Machine-learning estimates, not calculations

compound  space group  system  method  remark  result
4H-SiC  -  defect pair of vanadium replacing Si and Zn replacing Si  ML-predicted HSE06  -  binding energy E_b for vanadium_Si• + Zn_Si′′ -> (vanadium_Si–Zn_Si)′ (positive if bound) 1.3 eV
monoclinic HfO2  P21/c  W on Hf's site next to interstitial Be  estimated HSE06  shallow levels aren't counted  (+/0) defect level above the top of the valence band 4.27 eV